Surrogate-model predictions

Formula  Symmetry  Case  Method  Remark  Donor level (0/1+) above E_v [eV]
monoclinic HfO2  P21/c  Ta on Hf's site next to interstitial Mn  ML-HSE06 hybrid DFT  shallow levels aren't counted  4